Surrogate-model predictions

Within ML-r²SCAN+rVV10, a Co2FeAl(110)/Pb2ZrTiO6(100) [perovskite (110)] stack (remark: this method failed a lab check: work of separation) is found to have an interfacial work of separation of 1.78 J m-2.
Within ML-r²SCAN+rVV10, a SrTiO3(110)/BaAu2O4(112) stack is found to have an interfacial work of separation of 1.68 J m-2.
Within ML-r²SCAN+rVV10, a LaNbO4(110)/InSe(0001) [P-6m2] stack is found to have an interfacial work of separation of 0.33 J m-2.
Within ML-r²SCAN+rVV10, a cubic C(100)/cubic GeTe(110) stack is found to have an interfacial work of separation of 2.35 J m-2.
Within ML-r²SCAN+rVV10, a RbHoO2(0001)/Cu2O(111) stack is found to have an interfacial work of separation of 0.56 J m-2.
a Zr2InN(0001)/Fe2B(211) stack was studied in ML-r²SCAN+rVV10, where its interfacial work of separation equals 4.77 J m-2.
Within ML-r²SCAN+rVV10, a cubic NbN(100)/NdZn(110) stack is found to have an interfacial work of separation of 2.02 J m-2.
Ti(0001) on RuO2(110) (rutile structure) was studied in ML-r²SCAN+rVV10 (remark: this method has passed no lab check, and failed one on pairs that react), where its interfacial work of separation equals 7.17 J m-2.